orthorhombic Co1 Ni1 Te1 (Imma) was studied in ML-DFT-r2SCAN, where its resistivity × MFP, worst axis equals 37.8 ×10⁻¹⁶ Ω m². tetragonal Fe4 Ir9 Rh3 (P4/mmm) was studied in ML-DFT-r2SCAN, where its resistivity × MFP, worst axis equals 20.0 ×10⁻¹⁶ Ω m².